To the reader: each result here is what a machine-learned model estimates the named functional would give, not a calculation or measurement. Some random noise has been added.

The surrogate r²SCAN interfacial dopant segregation energy for an interstitial Fe atom at the boundary between Ge(111) and a film of Nb (remark: an idealized interface) is about -3.0 eV.
What does surrogate r²SCAN give for the segregation energy (final minus initial energy as the dopant leaves the semiconductor interior for the best interface site) of the Ge-on-Si substitution at an interface site in the Ni₃Sb/Si(111) stack (remark: an idealized interface)? 0.0 eV.
The surrogate r²SCAN number for the dopant segregation energy (positive if the dopant prefers the semiconductor interior to every interface site) of an interface between NbSi₂ and SiGe(110) containing one N atom in place of a host Si atom (remark: an idealized interface) is -2.79 eV.
For the segregation energy per dopant atom for Sb at a site normally held by Si at the interface of ScSb on Si(001) (remark: an idealized interface), the surrogate r²SCAN value is -1.05 eV.
Next is the C interstitial at an interface site in the LaIr₅/Si(111) stack (remark: an idealized interface), where surrogate r²SCAN puts the segregation energy (best interface site versus semiconductor bulk, negative values favour pile-up) at about -1.9 eV.
For a system consisting of a single Cr interstitial at the interface between WSi₂ (MoSi2 type) and SiGe(110) (remark: an idealized interface), the surrogate r²SCAN interfacial segregation energy (energy at the preferred interface site, taking the semiconductor interior as zero) is about -1.3 eV.
Within surrogate r²SCAN, the dopant segregation energy (best interface site relative to the semiconductor interior, negative if the interface is preferred) for a substitutional Bi atom where LaZn₄ meets Si(001) (remark: an idealized interface) comes to -2.04 eV.
According to surrogate r²SCAN, the bulk-to-interface transfer energy (dopant energy at the best interface site minus that in the semiconductor) for an interface between Zn and Si(001) containing one Au atom in an interstitial position (remark: an idealized interface) equals -3.4 eV.
Method: surrogate r²SCAN; property: interfacial segregation energy (energy at the preferred interface site, taking the semiconductor interior as zero); structure: an interstitial Sc atom at the Mo₃Ge/Si(001) interface (remark: an idealized interface); value: about -3.55 eV.
For Mg occupying one Si site at the boundary between SiGe(001) and a film of Ti₀.₈Si₀.₂O₂ (remark: an idealized interface; a learned potential made the glass), the best-site segregation energy (interface minus semiconductor interior) expected from surrogate r²SCAN is -3.0 eV.
In the case of VCoSi on Si(111) with the Zr_i defect at the interface (remark: an idealized interface), the interfacial segregation energy from surrogate r²SCAN is -2.5 eV.
Here the best-site segregation energy for ScGe on Si(110) with a single Mg atom replacing Si at the interface (remark: an idealized interface) is given by surrogate r²SCAN as -4.2 eV.
In surrogate r²SCAN, the segregation energy (negative when the best interface site is more stable than a site inside the semiconductor) associated with Ti at an interstitial site at an interface site in the Hf₀.₇Al₀.₃O₁.₅₉N₀.₁₈/SiGe(001) stack (remark: an idealized interface; a learned potential made the glass) is about -0.7 eV.
For the In_Si substitutional defect at the interface of Si(001) with an overlayer of Ta₀.₇Ga₀.₃O₂.₂ (remark: an idealized interface; a learned potential made the glass), we find the surrogate r²SCAN solute segregation energy (energy with the dopant at its preferred interface site less that with it in the semiconductor) to be -0.3 eV.
The surrogate r²SCAN prediction for the bulk-to-interface transfer energy (dopant energy at the best interface site minus that in the semiconductor) of substitutional B at the plane of contact between ZrW₂ and Si(001) (remark: an idealized interface) is -1.0 eV.
